ML-DFT (r2SCAN) predicts that the (111) surface of MnIr2Pt [P42/mmc] has a work function Φ of 4.8 eV.
ML-DFT (r2SCAN) predicts that the (20-1) surface of RuSi2 [C2/m] has a work function Φ of 5.0 eV.
ML-DFT-PBEsol predicts that the (0001) surface of ZrV2Pd9 [R-3m] has a work function Φ of 4.8 eV.
ML-DFT (r2SCAN) gives MgRu(110) [P4/mmm, #123] a work function Φ of 3.9 eV.
ML-DFT (r2SCAN) predicts that CLiN3Ti3(112) [Pmmm, #47] has a work function Φ of 3.9 eV.
ML-r2SCAN+rVV10 predicts that In3SbTe2(110) [I4/mmm, #139] has a work function Φ of 4.4 eV.
ML-DFT (r2SCAN) gives AlMn3Ta2(10-12) [P63/mmc, #194] a work function Φ of 4.0 eV.
ML-DFT (r2SCAN) predicts that the (10-2) surface of ScGaO2 [P-1] has a work function Φ of 3.8 eV.